| compound | space group | case | functional | remark | result |
|---|---|---|---|---|---|
| Si₀.₆₂₅Ge₀.₂₅Sn₀.₁₂₅/Zn₀.₀₆₂₅Mg₀.₉₃₇₅S heterostructure on a (110) InP substrate | - | - | ML-HSE06 with spin–orbit coupling | this method failed a lab check | VBO (Si₀.₆₂₅Ge₀.₂₅Sn₀.₁₂₅ relative to Zn₀.₀₆₂₅Mg₀.₉₃₇₅S) 2.32 eV |
| monoclinic Zn₅Si₂C₃O₁₅ | P2₁/c, #14 | - | ML-r2SCAN+U | - | G-modulus 40.9 GPa |
| Na2SiS3 | P21/c | temperature: 300 | ML-r2SCAN+rVV10 | - | κ_L (avg., isotopically pure, 300 K, r2SCAN-BTE) 0.94 W/(m K) |
| triclinic CaHg₂Cl₆ | P1̄, #2 | calcium-on-chlorine antisite, in the growth that favours it most | ML-r2SCAN+rVV10 with HSE06 band edges | further charges may be stable | midgap formation energy 1.45 eV |